Estimates, from a fitted model

For each compound: ML-estimated elastic constant C11 [GPa]; ML-estimated formation enthalpy [eV/atom]; ML-estimated modulus of rigidity [gigapascals]; ML-estimated highest Γ-point phonon frequency [cm⁻¹]
NdSnI<sub>5</sub> is 31.6 -1.11 8 140
Nb<sub>0.72</sub>Al<sub>0.28</sub> is 258 -0.21 46 340
Zn<sub>0.6</sub>Cd<sub>0.4</sub> is 131 -0.02 30 140
GaVO<sub>4</sub> is 223 -2.29 54 990
Fe<sub>0.78</sub>Ru<sub>0.22</sub> is 248 0.04 90 280
Cu2CoSn is 182 -0.01 53 230
RbBaF<sub>3</sub> is 71 -3.64 17 290
MgAs is 95 -0.59 31 300
CoOF is 203 -1.60 49 690
Ba<sub>0.94</sub>Sr<sub>0.06</sub>TiO<sub>3</sub> is 253 -3.45 75 580
InS<sub>2</sub> is 89 -0.58 23 420
Fe<sub>0.13</sub>Ni<sub>0.87</sub> is 247 -0.08 80 300
La<sub>1.4</sub>Sc<sub>0.6</sub>N<sub>2.949</sub> is 206 -1.38 62 900
Fm-3m K<sub>0.0656</sub>ZrO<sub>0.7544</sub> is 317 -2.49 90 520
ZnCl is 36.8 -1.16 9 320
Ru<sub>3</sub>N is 429 0.07 110 550
AlMnZn2 is 140 -0.14 54 300
P-3m1 ZrS<sub>1.92</sub>Te<sub>0.08</sub> is 129 -1.74 25 340
Pm-3m CaZn is 51 -0.24 18 170
NbTiMo is 261 -0.12 55 290
Al0.97Sb0.03F3 is 99 -3.89 59 690
YbAgNi4 is 195 -0.23 56 290
K0.4Cs0.6H is 25.7 -0.29 7.9 600
Ir<sub>0.48</sub>Fe<sub>0.52</sub> is 353 -0.14 120 220
Nb<sub>3</sub>P is 317 -0.69 90 410
Ge<sub>0.93</sub>Sn<sub>0.07</sub>S is 71 -0.35 21 330
Mn0.87Co0.13O2 is 296 -1.80 80 750
P6<sub>3</sub> RbLiSeO<sub>4</sub> is 49.8 -1.66 15 940
I4<sub>1</sub>md IGe is 24.6 -0.21 9 220
V<sub>3</sub>Mn<sub>3</sub>Al<sub>2</sub>Si is 239 -0.40 90 440
Ni<sub>17</sub>Ge<sub>4</sub> is 256 -0.23 72 290
NaNi<sub>2</sub>NO<sub>2</sub> is 214 -0.91 47 910